Machine-learning estimates, not calculations

| Formula | Space group | Case | Theory | Remark | Result |
|---|---|---|---|---|---|
| tetragonal ZrO₂ | - | Znᵢ migration, q=+2 | ML-estimated r2SCAN meta-GGA | - | migration barrier 1.68 eV |
| CdTe | - | Ptᵢ migration, q=+1 | surrogate r2SCAN meta-GGA | - | migration barrier 0.48 eV |
| HfZrO4 | Pc | C on O's site next to Ca on Zr's site, an ordered alloy | ML-predicted HSE06 hybrid DFT | shallow levels aren't counted | charge-state transition level (2−/4−) referenced to the VBM 3.74 eV |
| diamond-cubic C | - | Feᵢ migration, q=+1 | ML-estimated HSE06 hybrid DFT | - | migration barrier 0.99 eV |
| monoclinic Ga₂O₃ | - | Be–N defect pair (Be_Ga–Nᵢ) | estimated HSE06 hybrid DFT | shallow levels aren't counted | charge-state transition level (−/2−) referenced to the VBM 3.53 eV |
| wurtzite BeO | P6₃mc | F–N defect pair (F_O–N_O) | surrogate HSE06 hybrid DFT | shallow levels aren't counted | charge-state transition level (+/0) referenced to the VBM 1.97 eV |
| rutile SnO₂ | - | diffusion of Sn-site Cd via Sn vacancies, q=-6 | estimated HSE06 hybrid DFT | - | migration barrier 2.09 eV |
| α-Al₂O₃ | - | Na–Zn defect pair (Na_Al–Zn_Al) | surrogate HSE06 hybrid DFT | - | binding energy Eb for Na_Al⁻ + Zn_Al⁻ ⇌ (Na_Al-Zn_Al)²⁻ (positive if bound) 0.02 eV |
| tetragonal SnO | - | Hᵢ migration, q=-1 | estimated r2SCAN meta-GGA | - | migration barrier 0.51 eV |
| CuAu-I ordered InGaAs2 | P-4m2 | Hf on Ga's site next to Ta on In's site, an ordered alloy | surrogate HSE06 hybrid DFT | - | binding energy Eb for neutral pair from neutral constituents (positive if bound) 0.13 eV |
| HfO₂ | Pca2₁ | Lu–Sn defect pair (Lu_Hf–Sn_Hf) | ML-estimated HSE06 hybrid DFT | - | binding energy Eb for Lu_Hf⁻ + Sn_Hf²⁻ ⇌ (Lu_Hf-Sn_Hf)³⁻ (positive if bound) -0.18 eV |
| Ge | - | diffusion of Ge-site Cu via Ge vacancies, q=+1 | ML-r2SCAN meta-GGA | - | migration barrier 0.81 eV |
| tetragonal GeO₂ | - | Sr–H defect pair (Sr_Ge–Hᵢ) | ML-predicted HSE06 hybrid DFT | - | binding energy Eb for neutral pair from neutral constituents (positive if bound) 3.74 eV |
| tetragonal SrTiO₃ | - | Fe–vacancy defect pair (Fe_Ti–v_Sr) | estimated HSE06 hybrid DFT | shallow levels aren't counted | charge-state transition level (−/2−) referenced to the VBM 0.99 eV |
| fluorite CaF₂ | - | S–Si defect pair (S_F–Si_Ca) | ML-estimated HSE06 hybrid DFT | shallow levels aren't counted | charge-state transition level (+/−) referenced to the VBM 7.25 eV |
| 3C-SiC | F-43m | B on Si's site next to interstitial Li | estimated HSE06 hybrid DFT | - | binding energy Eb for B_Si⁻ + Liᵢ⁺ ⇌ (B_Si-Liᵢ)⁰ (positive if bound) 1.03 eV |